Output of a DFT surrogate for known or invented materials (not simulated directly).

1. GaIr₄Ru₂ (Cmmm): ML-DFT-r2SCAN average interband contribution to Im(ε) in the 800–2500 nm range 80.7
2. SrCuSn₃ (Cmcm): ML-DFT-r2SCAN average interband contribution to Im(ε) in the 800–2500 nm range 29.4